Cs2 F6 Tc1 (space group P-3m1) by ML-r²SCAN shifted to the HSE06 gap → predicted onset above band gap 0.282 eV
Tm5Sr4Fe2 (space group P2) by ML-r²SCAN (remark: 4f moments left out) → spin polarisation at Fermi level -3 %